Values estimated by a neural network for known or invented materials.

Q: What does ML-r2SCAN+rVV10 give for amorphous La48Al32Nb20 oxide (remark: a learned potential made the glass)?
A: The mass density (ρ) is 5.20 g cm⁻³.

Q: What does ML-r2SCAN+rVV10 give for amorphous Ge66B34 oxynitride with 34% N (remark: a learned potential made the glass)?
A: The mass density (ρ) is 3.62 g cm⁻³.

Q: What does ML-r2SCAN+rVV10 give for amorphous Te46Ge45As9 (remark: a learned potential made the glass)?
A: The mass density (ρ) is 5.44 g cm⁻³.

Q: What does ML-r2SCAN give for Mg75Al15Ta10 glass (remark: a learned potential made the glass)?
A: The mass density (ρ) is 3.07 g cm⁻³.

Q: What does ML-r2SCAN+rVV10 give for amorphous In0.63Sn0.23Zn0.14O1.545 (remark: a learned potential made the glass)?
A: The mass density (ρ) is 6.70 g cm⁻³.

Task: estimate the ML-r2SCAN result for Co69B20P11 glass (remark: a learned potential made the glass).
Answer: mass density (ρ) 7.89 g cm⁻³

Q: What does ML-r2SCAN+rVV10 give for amorphous Si0.76B0.24O1.39N0.33 (remark: a learned potential made the glass)?
A: The mass density (ρ) is 2.25 g cm⁻³.

Q: What does ML-r2SCAN+rVV10 give for amorphous Al2O3/SiO2-doped HfO2 (5.8 mol% Al2O3 and 3.2 mol% SiO2) (remark: a learned potential made the glass)?
A: The mass density (ρ) is 8.80 g cm⁻³.